Machine-learning estimates, not calculations

ZrO2, As_Zr–V_Zr pair in charge state -3, monoclinic by ML-HSE06 => migration enthalpy 3.45 eV
MgO, interstitial Cl atom [-1], rock-salt by surrogate HSE06 => migration barrier 1.41 eV
silicon, Nb on the Si site paired with a Si vacancy, q = +1 by surrogate r2SCAN => activation energy for migration 1.86 eV
4H-SiC, interstitial Cr atom [+2] by ML-estimated HSE06 => migration barrier 3.07 eV